Surrogate-model predictions

Task: estimate the surrogate HSE06 result for a vacancy of Ti next to interstitial vanadium (V, which isn't a vacancy) in anatase TiO2 in I41/amd (remark: shallow levels aren't counted).
Answer: (1+/1−) transition level above the valence band 1.58 eV

Task: estimate the ML-HSE06 result for the Be_i-O_i complex in beta-Ga2O3.
Answer: binding energy (positive if they attract) (Be_i(+2) + O_i(0) → Be_i–O_i(+2)) 0.36 eV